Estimates, from a fitted model

For each compound: ML-estimated fundamental band gap [eV]; ML-estimated static relative permittivity; ML-estimated highest phonon frequency [cm⁻¹]; ML-estimated volume per atom [Å³ per atom]; ML-estimated melting point [kelvin]
Cu4GeP4S12, 2.17 8.5 610 20.9 815
AlI2 (space group R-3m), 3.66 5.9 425 40.2 593
In0.81Ga0.19As, 0.52 14.8 241 26.8 1180
K16ZnGe3As10, 1.19 10.8 291 31.4 986
SbOBr0.5Cl0.5 (space group Pnma), 3.03 26.8 587 21.9 652
CsSn0.94Sb0.06S3, 2.43 9.8 405 31.1 884
Co6Ni3Pt2O16, 1.29 11.4 660 9.76 1580
AlInSe3, 2.33 10.4 413 26.6 1190
Rb0.8K3.2CrN2O10, 2.85 5.8 1383 15.99 674
MgCuMo3O8 (space group P6_3mc), 1.09 13.5 817 10.82 1546
NaNd0.4Sm0.6S2, 3.33 13.6 266 23.9 1764
Ag0.03Li1.97In2SiS6, 3.56 8.7 543 21.8 1196
SrZn2Ge2O7, 4.41 9.1 866 14.12 1567
GaBi0.1Sb0.9, 0.44 16.8 230 28.8 875
Sr3ErB3O9, 6.21 10.3 1332 12.79 1743
CsLa2NbO6, 4.23 24.9 768 17.02 2059